Surrogate-model predictions

rhombohedral NaInSe2(10-14) with a hexagonal tantalum diboride (10-11) overlayer by estimated r2SCAN+rVV10 (remark: this method failed a lab check: work of separation) => work of separation 0.9 J/m²
tetragonal strontium molybdate (001) with a fcc copper(110) overlayer by estimated r2SCAN+rVV10 (remark: this method failed a lab check: work of separation) => work of separation 0.75 J/m²
cubic zinc selenide (110) with a trigonal tantalum hemicarbide (01-11) overlayer by estimated r2SCAN+rVV10 (remark: this method failed a lab check: work of separation) => work of separation 1.6 J/m²
cubic Nb3Pt(110) with a tetragonal titanium trialuminide (001) overlayer by estimated r2SCAN+rVV10 => work of separation 4.07 J/m²
rhombohedral nickel(II) sulfide (11-20) with a tetragonal niobium phosphide (001) overlayer by estimated r2SCAN+rVV10 => work of separation 3.22 J/m²
Fm-3m Th(100) on Amm2 KNbO3(100) by estimated r2SCAN+rVV10 (remark: this method failed a lab check: work of separation) => work of separation 0.66 J/m²
tetragonal barium tungstate (001) with a tetragonal zinc tin phosphide (100) overlayer by estimated r2SCAN+rVV10 => work of separation 0.41 J/m²
cubic Cu3Au(100) with a tetragonal zirconium monosulfide (001) overlayer by estimated r2SCAN+rVV10 => work of separation 1.64 J/m²